Machine-learning estimates, not calculations

Within ML-predicted hybrid DFT (HSE06), Fe on Ti's site next to Sr on Ti's site in rutile TiO2 (P42/mnm) (remark: shallow levels aren't counted) is found to have an ε(3−/4−) − Ev of 3.22 eV.
Within estimated hybrid DFT (HSE06), Te on O's site next to interstitial Na in bixbyite In2O3 (Ia-3) (remark: shallow levels aren't counted) is found to have an ε(7+/5+) − Ev of 0.36 eV.
The S_{N}–Fe_{Al} complex in aluminium nitride was studied in ML-estimated hybrid DFT (HSE06) (remark: shallow levels aren't counted), where its ε(0/−) − Ev equals 5.57 eV.
The Y_{Hf}–S_{O} complex in monoclinic hafnium dioxide (P2₁/c) was studied in ML-hybrid DFT (HSE06) (remark: shallow levels aren't counted), where its ε(3+/+) − Ev equals 1.7 eV.
Within estimated hybrid DFT (HSE06), the Na_{Sn}–Li_{Sn} complex in α-stannous oxide (P4/nmm) (remark: shallow levels aren't counted) is found to have an ε(0/−) − Ev of 0.1 eV.
Within ML-estimated hybrid DFT (HSE06), the Ga_{N}–Cl_{N} complex in hexagonal boron nitride (remark: shallow levels aren't counted) is found to have an ε(3+/2+) − Ev of 0.24 eV.
Within ML-predicted hybrid DFT (HSE06), the Na_{W}–Lu_{W} complex in 2H-tungsten(IV) selenide (remark: shallow levels aren't counted) is found to have an ε(3−/4−) − Ev of 1.43 eV.
Within ML-hybrid DFT (HSE06), the Cuᵢ–P_{Si} complex in zircon-type hafnium orthosilicate (remark: shallow levels aren't counted) is found to have an ε(0/2−) − Ev of 5.96 eV.
The V_{Ga}–Si_{Ga} complex in gallium(III) nitride was studied in surrogate hybrid DFT (HSE06) (remark: shallow levels aren't counted), where its ε(0/−) − Ev equals 1.49 eV.
Within ML-estimated hybrid DFT (HSE06), a complex of a vanadium interstitial defect and a Cr interstitial defect in germanium (remark: shallow levels aren't counted) is found to have an ε(+/0) − Ev of 0.67 eV.
Within ML-hybrid DFT (HSE06), the As_{Zn}–Al_{Ga} complex in indium gallium zinc oxide (P2/m) (ordered alloy structure) (remark: shallow levels aren't counted) is found to have an ε(3+/2+) − Ev of 1.68 eV.
Within ML-estimated hybrid DFT (HSE06), K on Hf's site next to Sb on Zr's site in HfZrO4 (Pc) (an ordered alloy) (remark: shallow levels aren't counted) is found to have an ε(2−/4−) − Ev of 4.35 eV.
The Nᵢ–Cᵢ complex in fluorite calcium difluoride was studied in surrogate hybrid DFT (HSE06) (remark: shallow levels aren't counted), where its ε(+/0) − Ev equals 4.95 eV.
The W_{La}–Mn_{Al} complex in rhombohedral perovskite lanthanum aluminum oxide was studied in surrogate hybrid DFT (HSE06) (remark: shallow levels aren't counted), where its ε(4+/3+) − Ev equals 1.22 eV.
Within ML-estimated hybrid DFT (HSE06), the O_{Si}–Co_{Si} complex in 3C-carborundum (F-43m) (remark: shallow levels aren't counted) is found to have an ε(+/0) − Ev of 1.28 eV.
The V_{S}–N_{S} complex in zinc blende ZnS was studied in ML-hybrid DFT (HSE06) (remark: shallow levels aren't counted), where its ε(+/−) − Ev equals 1.99 eV.